Estimated by a model fitted to DFT

| formula | theory | remark | work of separation [J/m²] |
|---|---|---|---|
| La(001) on MgWO4(010) (wolframite structure) | surrogate r2SCAN+rVV10 | this method failed a lab check: a work of adhesion's change between two substrates | 1.39 |
| Fm-3m HgPo(110) on Fm-3m CaSe(100) | surrogate r2SCAN+rVV10 | this method failed a lab check: work of separation | 0.49 |
| Ta<sub>2</sub>GaC (0001) [P6<sub>3</sub>/mmc]/Rb<sub>2</sub>SnCl<sub>6</sub> (111) [Fm-3m] junction | surrogate r2SCAN+rVV10 | this method failed a lab check: work of separation | 1.74 |
| FeCo (110) [Pm-3m]/HfSi<sub>2</sub> (001) [Cmcm] junction | surrogate r2SCAN+rVV10 | - | 3.96 |
| CdGeAs<sub>2</sub> (110) [I-42d]/NaInSe<sub>2</sub> (11-20) [R-3m] junction | surrogate r2SCAN+rVV10 | - | 0.92 |
| Pnma YCrO3(100) on Pm-3m LaAlO3(110) | surrogate r2SCAN+rVV10 | - | 3.53 |
| Al(111) on Mo5Si3(101) (W5Si3 structure) | surrogate r2SCAN+rVV10 | this method has passed no lab check, and failed one on pairs that react | 3.33 |
| C2/m MgV2O6(001) on F-43m GaAs(110) | surrogate r2SCAN+rVV10 | - | 0.54 |
| PdCu<sub>3</sub> (110) [Pm-3m]/VTc (111) [Pm-3m] junction | surrogate r2SCAN+rVV10 | - | 4.37 |
| P-62m TaN(11-20) on Fm-3m Ir2P(100) | surrogate r2SCAN+rVV10 | - | 3.25 |
| Co (0001) [P6<sub>3</sub>/mmc]/Hf (10-10) [P6<sub>3</sub>/mmc] junction | surrogate r2SCAN+rVV10 | - | 4.21 |
| BaMoO<sub>3</sub> (100) [Pm-3m]/CdS (100) [F-43m] junction | surrogate r2SCAN+rVV10 | this method failed a lab check: work of separation | 1.5 |
| RuO<sub>2</sub> (100) [P4<sub>2</sub>/mnm]/TiC (100) [Fm-3m] junction | surrogate r2SCAN+rVV10 | - | 2.4 |
| Im-3m Nb(110) on Fd-3m HfMo2(110) | surrogate r2SCAN+rVV10 | - | 4.45 |
| CsN<sub>3</sub> (100) [I4/mcm]/YNbO<sub>4</sub> (22-1) [C2/c] junction | surrogate r2SCAN+rVV10 | - | 0.85 |
| F-43m AgI(110) on Pm-3m CsPbF3(100) | surrogate r2SCAN+rVV10 | - | 0.27 |